Estimates for ideal, clean interfaces

With estimated r2SCAN+rVV10, we obtain for Ta2GaC(0001) [P63/mmc] on a Li(100) [Im-3m] substrate a work of separation of 2.39 J m-2.
With estimated r2SCAN+rVV10, we obtain for Au(100) [Fm-3m] on an AlB2(10-11) [P6/mmm] substrate a work of separation of 2.42 J m-2.
With estimated r2SCAN+rVV10, we obtain for NbSi2(0001) [P6222] on a Co2MnSn(110) [Fm-3m] substrate a work of separation of 3.71 J m-2.
Calculations on Fm-3m Pb(100) on Pnnm RuSb2(110) with estimated r2SCAN+rVV10 (remark: this method failed a lab check: work of separation) yield a work of separation of 1.06 J m-2.
Calculations on Immm Na2PtO2(001) on Cmce BaSiN2(010) with estimated r2SCAN+rVV10 yield a work of separation of 1.04 J m-2.
Calculations on CoSn(20-21) [P6/mmm] on an YScO3(110) [Pnma] substrate with estimated r2SCAN+rVV10 (remark: this method failed a lab check: work of separation) yield a work of separation of 1.15 J m-2.
Calculations on Mo2B(101) [I4/mcm] on a MnPd(110) [P4/mmm] substrate with estimated r2SCAN+rVV10 yield a work of separation of 3.7 J m-2.
Calculations on Mo(110) [Im-3m] on a La2Zr2O7(110) [Fd-3m] substrate with estimated r2SCAN+rVV10 (remark: this method failed a lab check: work of separation) yield a work of separation of 1.06 J m-2.